Estimated by a model fitted to DFT

| crystal | functional | remark | work of separation [J/m²] |
|---|---|---|---|
| cubic YPd₃(111) grown on cubic LaPb₃(110) | ML-predicted r2SCAN+rVV10 | - | 2.2 |
| bcc W(110) grown on cubic CoSi(100) | ML-predicted r2SCAN+rVV10 | - | 4.6 |
| tetragonal CuAu(110) grown on cubic GaAs(100) | ML-predicted r2SCAN+rVV10 | this method failed a lab check: work of separation | 1.7 |
| orthorhombic SrHfO₃(101) grown on cubic CdS(100) | ML-predicted r2SCAN+rVV10 | - | 1.1 |
| Cu(111) on Y-ended YB2(11−21) (aluminium diboride structure) | ML-predicted r2SCAN+rVV10 | this method has passed no lab check, and failed one on pairs that react | 2.2 |
| trigonal Sc₂C(0001) grown on orthorhombic ScSi(111) | ML-predicted r2SCAN+rVV10 | - | 2.3 |
| Pb(001) coating on Sn-terminated orthorhombic perovskite-structured SrSnO₃(010) | ML-predicted r2SCAN+rVV10 | this method failed a lab check: a work of adhesion's change between two substrates | 0.9 |
| MAX-phase V₂GaC(0001) grown on rhombohedral Sr₂NBr(0001) | ML-predicted r2SCAN+rVV10 | this method failed a lab check: work of separation | 0.9 |